Machine-learning estimates, not calculations

## alpha-quartz SiO2 (P3221), extra, interstitial Li atom beside an As atom occupying a Si site
ML-HSE06 results
remark: shallow levels aren't counted
transition level above valence band (+2/+1): 2.83 eV

## monoclinic ZrO2, nearest-neighbour pair of Na on the Zr sublattice and N substituting for O
ML-estimated HSE06 results
remark: shallow levels aren't counted
ε(-2/-4) − E_V: 2.83 eV

## 4H-SiC, N on Si's site next to Sc on Si's site
ML-HSE06 results
remark: shallow levels aren't counted
+1/0 thermodynamic level (from VBM): 0.26 eV

## θ-Al2O3 (C2/m), Si atom occupying an Al site beside C in place of one O atom
ML-predicted HSE06 results
remark: shallow levels aren't counted
position of the +3/+1 level above the VBM: 1.54 eV